Surrogate-model predictions (not first-principles results):

Crystal  Symmetry  System  Functional  Result
orthorhombic V2Pd5Au  #65  -  ML-DFT-r2SCAN  N(EF) with SOC 0.69 per eV per atom
tetragonal Pr4Ta3NbO16  #140  -  ML-r2SCAN shifted to the HSE06 gap  refractive index n (λ = 589 nm) 2.11
hexagonal Tl5V3Cl12  #189  -  ML-r2SCAN+U+rVV10  interband ε2 at 2 eV 0.324
monoclinic Sr2Cr7Al3  #10  -  ML-DFT-r2SCAN  TD 406 K
CsRb2SeF  Pna21  -  ML-r2SCAN shifted to the HSE06 gap  birefringence (λ = 589 nm) 0.036
monoclinic Bi4Zr3O12  #7  -  ML-DFT-r2SCAN  average elastic wave velocity vm 2.82 km s⁻¹
trigonal SrZnOTe  #156  -  ML-DFT-r2SCAN  C13 30 GPa
YNa  Cmcm  (113) surface  ML-DFT-r2SCAN  mean in-plane tensile surface stress 0.25 N/m